These notes report only estimates from a machine-learned model of what the named methods would give, not calculations or measurements. Some random noise has been added.

In the estimated r2SCAN+rVV10 description of TaN-terminated TaN(10-11) (tungsten carbide structure) coated with K(110), with 3.2 aluminum atoms per square nanometre at the boundary (remark: this method has passed no lab check, and failed one on pairs that react), the impurity-modified work of separation is 1.19 J m-2.
Question: For the interface between Pb(001) and TiO2-terminated SrTiO3(001) (cubic perovskite structure) containing titanium at an areal density of 11.5 nm^-2 (remark: not checked against measurements), what is the work of separation (relaxed, with the impurity staying on whichever surface gives the lower energy) in estimated r²SCAN? Answer: about 2.2 J m-2.
The estimated r²SCAN number for the work of separation (relaxed, with the impurity staying on whichever surface gives the lower energy) of In(101) on ZrO2(111) (baddeleyite structure) with 2.7 fluorine atoms per square nanometre trapped beneath the film (remark: not checked against measurements) is 0.8 J m-2.
For aluminum on a host lattice site at an interface site in the CoSi2/Si(110) stack (remark: an idealized interface), the estimated r²SCAN bulk-to-interface segregation energy is -1.5 eV.
The predicted complex binding energy for neutral defects (> 0 is attractive) for a hydrogen interstitial defect adjacent to a zirconium interstitial defect in zinc-blende SiGe (F$\bar{4}$3m, ordered alloy structure), using estimated HSE, is 1.73 eV.
The estimated HSE pairing energy (neutral defects, > 0 is attractive) for the lithium–manganese complex (Li<sub>i</sub>–Mn<sub>W</sub>) in 2H-tungsten diselenide is 1.1 eV.
Estimated HSE puts the E_b (neutral pair from neutral constituents, positive if bound) for Zr on Ge's site next to interstitial Al in diamond-cubic Ge (Fd-3m) at 3.2 eV.
Estimated binding energy (positive means attraction) for neutral defects for vanadium at the Ti position complexed with Si at the O position in tetragonal STO (No. 140) (estimated HSE): about 2.74 eV.
